These calculated values have been blurred a little, so none is exact

According to approximate DFT-HSE06, a bismuth–antimony defect pair (Bi_Si–Sb_Si) in c-elemental silicon has a transition level above valence band (+2/+1) of 0.6 eV.
At the approximate DFT-HSE06 level, a boron–hafnium defect pair (B_Si–Hf_Si) in alpha-quartz silicon dioxide shows a transition level above valence band (0/-1) of 2.25 eV.
According to approximate DFT-HSE06, a gallium–vacancy defect pair (Ga_Al–V_Al) in 2H-aluminium nitride (remark: Ga_Al–v_Al can rearrange into a lower defect) has a transition level above valence band (-2/-3) of 2.5 eV.
According to approximate DFT-HSE06, nitrogen-site fluorine (F_N) in wurtzite gallium(III) nitride (space group P6₃mc, #186) has a transition level above valence band (+2/0) of 2.61 eV.
At the approximate DFT-HSE06 level, La on Hf's site next to Ta on Hf's site in HfO2 (space group Pca21) (remark: the host may rearrange around La_Hf–Ta_Hf(+2)) shows a transition level above valence band (+2/+1) of 0.28 eV.
At the approximate DFT-HSE06 level, a silicon–hydrogen defect pair (Si_Hf–Hᵢ) in hafnium zirconate (HfZrO₄) (space group Pc, #7) (long-range-ordered alloy) shows a transition level above valence band (+1/-1) of 4.25 eV.
At the approximate DFT-HSE06 level, Mg on Si's site next to a vacancy of C in 4H-SiC (space group P63mc) (remark: at or just beyond a band edge in HSE06) shows a transition level above valence band (+2/+1) of -0.23 eV.
According to approximate DFT-HSE06, N on P's site next to interstitial H in zinc-blende GaP (space group F-43m) has a transition level above valence band (0/-1) of 1.74 eV.